Estimated by a model fitted to DFT

formula; method; remark; result
Fm-3m ScAs(100) on P-4m2 Si3Ge(110) [diamond structure (100)]; ML-predicted r2SCAN+rVV10; this method failed a lab check: work of separation; work per unit area to separate the interface into two free surfaces 1.62 J/m2
CsCl-type ThTe(111)/InSe(0001) [P6_3/mmc] interface; ML-predicted r2SCAN+rVV10; this method failed a lab check: work of separation; work per unit area to separate the interface into two free surfaces 2.25 J/m2
rhombohedral Ga2O3(10-11)/orthorhombic BeSiN2(010) interface; ML-predicted r2SCAN+rVV10; -; work per unit area to separate the interface into two free surfaces 2.34 J/m2
trigonal Se(10-10)/tetragonal Cs2HgO2(101) interface; ML-predicted r2SCAN+rVV10; -; work per unit area to separate the interface into two free surfaces 0.28 J/m2
La(001) bonded to AlF3(11−20) (rhombohedral trifluoride structure); ML-predicted r2SCAN+rVV10; this method failed a lab check: a work of adhesion's change between two substrates; reversible work per unit area to separate the interface into two free surfaces 0.65 J/m2
cubic Cu3VS4(100)/cubic GaP(100) interface; ML-predicted r2SCAN+rVV10; -; work per unit area to separate the interface into two free surfaces 1.2 J/m2
monoclinic Ta2O5(111)/monoclinic InTaO4(010) interface; ML-predicted r2SCAN+rVV10; -; work per unit area to separate the interface into two free surfaces 1.33 J/m2
Pn-3m Cu2O(111) on P63/mmc MgMoN2(10-10); ML-predicted r2SCAN+rVV10; -; work per unit area to separate the interface into two free surfaces 1.58 J/m2
monoclinic Al2O3(100)/sillenite Bi12GeO20(110) interface; ML-predicted r2SCAN+rVV10; -; work per unit area to separate the interface into two free surfaces 0.53 J/m2
P-3m1 SrMg2Sb2(0001) on Pnma SrCaSi(001); ML-predicted r2SCAN+rVV10; -; work per unit area to separate the interface into two free surfaces 1.3 J/m2
Fm-3m Au(110) on P42/mnm TaO2(100); ML-predicted r2SCAN+rVV10; -; work per unit area to separate the interface into two free surfaces 0.93 J/m2
cubic Laves phase PrPt2(110)/trigonal Ta2C(0001) interface; ML-predicted r2SCAN+rVV10; -; work per unit area to separate the interface into two free surfaces 4.27 J/m2
rhombohedral PdCoO2(01-12)/orthorhombic BaCeO3(001) interface; ML-predicted r2SCAN+rVV10; this method failed a lab check: work of separation; work per unit area to separate the interface into two free surfaces 1.58 J/m2
cubic YH2(111)/bcc Nb(111) interface; ML-predicted r2SCAN+rVV10; -; work per unit area to separate the interface into two free surfaces 2.02 J/m2
hexagonal Ti(0001)/B2 TbMg(111) interface; ML-predicted r2SCAN+rVV10; -; work per unit area to separate the interface into two free surfaces 2.6 J/m2
rhombohedral PdCoO2(01-12)/tetragonal TiAl(001) interface; ML-predicted r2SCAN+rVV10; -; work per unit area to separate the interface into two free surfaces 4.73 J/m2
trigonal Ni2In3(01-11)/bcc Li(110) interface; ML-predicted r2SCAN+rVV10; -; work per unit area to separate the interface into two free surfaces 1.87 J/m2
orthorhombic Pd7Se4(010)/bcc W(110) interface; ML-predicted r2SCAN+rVV10; -; work per unit area to separate the interface into two free surfaces 3.45 J/m2
pyrite-type PdAs2(111)/tetragonal VNi3(112) interface; ML-predicted r2SCAN+rVV10; -; work per unit area to separate the interface into two free surfaces 3.2 J/m2
tetragonal WSi2(001)/bcc Li(100) interface; ML-predicted r2SCAN+rVV10; -; work per unit area to separate the interface into two free surfaces 2.39 J/m2
orthorhombic Sr2PdO3(001)/cubic Rb2PbCl6(111) interface; ML-predicted r2SCAN+rVV10; -; work per unit area to separate the interface into two free surfaces 0.67 J/m2
tetragonal Ti2N(110)/cubic SrF2(111) interface; ML-predicted r2SCAN+rVV10; this method failed a lab check: work of separation; work per unit area to separate the interface into two free surfaces 1.1 J/m2
M'-GdTaO4(001)/α-B6O(01-12) interface; ML-predicted r2SCAN+rVV10; -; work per unit area to separate the interface into two free surfaces 2.82 J/m2
cubic ScPt(110)/tetragonal Sr4As2O(001) interface; ML-predicted r2SCAN+rVV10; this method failed a lab check: work of separation; work per unit area to separate the interface into two free surfaces 1.37 J/m2
hexagonal LiPd(10-10)/cubic BaNbO3(100) interface; ML-predicted r2SCAN+rVV10; -; work per unit area to separate the interface into two free surfaces 2.1 J/m2
hcp Lu(10-10)/cubic LaMg(110) interface; ML-predicted r2SCAN+rVV10; -; work per unit area to separate the interface into two free surfaces 1.92 J/m2
cubic RbGeI3(110)/cubic GaSb(110) interface; ML-predicted r2SCAN+rVV10; -; work per unit area to separate the interface into two free surfaces 0.27 J/m2
β-Mn-type Mo3Al2C(110)/orthorhombic RuB2(110) interface; ML-predicted r2SCAN+rVV10; -; work per unit area to separate the interface into two free surfaces 4.12 J/m2
hexagonal YGa2(10-11)/tetragonal FePt(100) interface; ML-predicted r2SCAN+rVV10; -; work per unit area to separate the interface into two free surfaces 3.31 J/m2
I41/a HfGeO4(112) on I41/amd LuVO4(100); ML-predicted r2SCAN+rVV10; -; work per unit area to separate the interface into two free surfaces 1.72 J/m2
cubic LaP(100)/orthorhombic SrCaGe(100) interface; ML-predicted r2SCAN+rVV10; -; work per unit area to separate the interface into two free surfaces 0.8 J/m2
orthorhombic YSi(010)/orthorhombic YGe(001) interface; ML-predicted r2SCAN+rVV10; -; work per unit area to separate the interface into two free surfaces 1.76 J/m2